Approximate values from a learned model for known or invented materials.

a-ZrO2 covered by crystalline IrNi | ML-DFT-r2SCAN (remark: a learned potential made the glass; this method failed a lab check) | effective metal work function: 4.8 eV
KNbO3/Sr0.5Ba0.5TiO3 interface grown on NdScO3(001) | an ML model of a dielectric-dependent hybrid + spin-orbit coupling (remark: this method failed a lab check) | band offset CBM(Ba0.5Sr0.5TiO3) − CBM(KNbO3): 0.5 eV
Mn5Cr6Pd3Ru2Rh8 in I4/mmm, tetragonal | ML-DFT-r2SCAN | plasma frequency: 3.4 eV
CaHfN2 in P4/nmm, tetragonal, Ca and Hf on each other's sites, charge: 0 | ML-DFT-r2SCAN | close anti-site pair energy: 1.9 eV